Output of a DFT surrogate for possibly hypothetical materials (not first-principles results).

Formula	Space group	Method	Predicted band gap [eV]
Cs2Cd3Se4	Pnma	ML-HSE06 hybrid DFT	2.41
Sr4Sb2O	F222	ML-HSE06 hybrid DFT	1.66